compound & space group & system & theory & work function [eV] \\
\hline
Mo₁₄Cd₃C₁₃ & No. 187 & (10-11) surface & ML-r2SCAN meta-GGA & 4.4 \\
LiScAg2 & Fm-3m & (110) surface & ML-r2SCAN meta-GGA & 3.6 \\